Machine-learning estimates, not calculations

Q: What does ML-estimated HSE06 give for Y in place of one Sr atom beside a B atom occupying a Ti site in antiferrodistortive SrTiO3 (remark: shallow levels aren't counted)?
A: The E(+1/0) − E_VBM is 0.58 eV.

Q: What does ML-estimated HSE06 give for gallium on the zirconium site next to a Ni_i interstitial in monoclinic ZrO2 (P21/c) (remark: shallow levels aren't counted)?
A: The location of ε(-2/-3) above the valence band edge is 5.19 eV.